| Crystal | Space group | Theory | Result |
|---|---|---|---|
| ZnAl2GeAsN3 | Cmc21 | ML-r²SCAN | electronic permittivity by r2SCAN 6.1 |
| La$_{3}$Pu$_{3}$I$_{2}$Br$_{4}$O$_{6}$ | P$\bar{1}$ | ML-r2SCAN and r2SCAN+rVV10 | electronic permittivity 4.6 |
| Li$_{2}$BeGe$_{4}$Se$_{3}$S$_{4}$ | P2$_{1}$ | ML-r²SCAN | electronic permittivity by r2SCAN 6.7 |
| DyAgSe$_{2}$ | P2$_{1}$2$_{1}$2$_{1}$ | ML-r2SCANh | electronic permittivity 7.2 |
| Ca$_{6}$YScN$_{6}$ | P$\bar{1}$ | ML-HSE06, on the structure from r2SCAN | electronic permittivity in HSE06 5.6 |
| InSbO4 | P21/c | ML-r²SCAN | electronic permittivity 4.2 |
| TlLa$_{8}$Ga$_{3}$N$_{12}$ | P$\bar{1}$ | ML-HSE06 | electronic permittivity 7.2 |
| V$_{2}$Si$_{2}$O$_{7}$ | Fd$\bar{3}$m | ML-r²SCAN | electronic permittivity 5.0 |
| BaAuSF | Cmme | ML-HSE06 | electronic permittivity 4.8 |
| Cd3Si4Hg3H4O12 | R-3m | ML-HSE06 | electronic permittivity 3.5 |
| Na$_{4}$TiO$_{4}$ | P$\bar{1}$ | ML-r²SCAN | electronic permittivity 2.7 |
| CsY(TeS3)Cl2 | P21/c | ML-HSE06 | electronic permittivity 3.8 |